ML-LDA predicts that NiSmBC (111) [No. 129] has an E_surf of 1.71 J/m^2.

ML-r2SCAN gives the (0001) surface of RbK2Pt8 [R3m] an E_surf of 0.83 J/m^2.

ML-r2SCAN gives high-temperature barium germanate (001) an E_surf of 0.56 J/m^2.

ML-r2SCAN gives Ti₈N (012) [No. 58] an E_surf of 2.29 J/m^2.

ML-r2SCAN predicts that the (001) surface of Zr3PtN [Cmcm] has an E_surf of 2.10 J/m^2.

ML-r2SCAN predicts that the (010) surface of Cd3Se2S [Cmc21] has an E_surf of 0.36 J/m^2.

ML-PBEsol gives NbTi₇C₈ (110) [No. 225] an E_surf of 3.20 J/m^2.

ML-r2SCAN predicts that Mg₂K₂Ge₂O₇ (0001) [No. 162] has an E_surf of 0.77 J/m^2.

ML-r2SCAN gives AuIrSi₂ (101̄1) [No. 164] an E_surf of 1.15 J/m^2.

ML-r2SCAN predicts that Pd₁₂ULi₆ (0001) [No. 148] has an E_surf of 1.11 J/m^2.

ML-r2SCAN gives WTi₅ (114) [No. 12] an E_surf of 2.15 J/m^2.

ML-r2SCAN predicts that Pt₁₆B₃ (010) [No. 15] has an E_surf of 1.74 J/m^2.

ML-r2SCAN gives CoLuC₂ (100) [No. 38] an E_surf of 2.07 J/m^2.

ML-r2SCAN predicts that the (103) surface of Ag8BiMg16Ga7Se32 [I-42m] has an E_surf of 0.52 J/m^2.

ML-r2SCAN predicts that Mn₂LaSi₂H (103) [No. 107] has an E_surf of 1.12 J/m^2.

ML-r2SCAN predicts that Au₆Ge₂Sb (101̄) [No. 12] has an E_surf of 0.49 J/m^2.